Machine-learning estimates, not calculations

Crystal	Symmetry	System	Method	Result
α-Al2O3	R-3c	C on Al's site next to P on O's site	ML-predicted HSE06	E_b (isolated defects minus complex) for (C_{Al}-P_{O})′′′ from C_{Al}′′ + P_{O}′ 2.16 eV
m-hafnium(IV) oxide	-	W_{Hf}-Nb_{Hf} pair	ML-predicted HSE06	E_b (isolated defects minus complex) for (Nb_{Hf}-W_{Hf})^• from Nb_{Hf}^• + W_{Hf}^× 0.05 eV
HfZrO4	Pc	Br on O's site next to W on Hf's site, an ordered alloy	ML-predicted HSE06	E_b (isolated defects minus complex) for (Br_{O}-W_{Hf})′′ from Br_{O}^• + W_{Hf}′′′ 1.43 eV